Estimates, from a fitted model

ML-estimated Poisson's ratio:
LiGaS3O8 = 0.24
VCo2 = 0.30
CdP = 0.30
BaLi2Ca2Ge2 = 0.21
NbMg2 (P6/mmm) = 0.25
BaCu2N2 = 0.31
Rb3Ge2Br11 = 0.27
Co2MnGe0.2Sb0.8 = 0.30
F2 = 0.27
TaPtAl = 0.31
Ba0.3Sr0.7H2O2 = 0.26
La0.5Ti2B0.5Se = 0.24
HoNi4As (F-43m) = 0.32
K0.14Ba0.86Fe2As2 = 0.25
CsTi2MnC9 = 0.28
CeC (Fm-3m) = 0.28
Mn2AlFe9 = 0.29
Nb0.91Hf0.09C0.967 = 0.22
LaAl0.35Ni4.65 (P6/mmm) = 0.31
Ti0.9Al0.1 = 0.30
K3Ce6MnN6 = 0.28
Nd3SbO7 = 0.27
Hf6AlSiC4 = 0.20
Cu6Al5 (C2/c) = 0.28
Co3Si4Pt = 0.29
Ti6Mn2Sn5Si3 = 0.25
La5Co2BiW4O24 = 0.31
Zr3Bi = 0.31
DyBi0.95Ge0.05 = 0.26
LiNdO8W2 = 0.31
Tm3VO7 = 0.29
barium cerium niobate (Ba2CeNbO6) = 0.32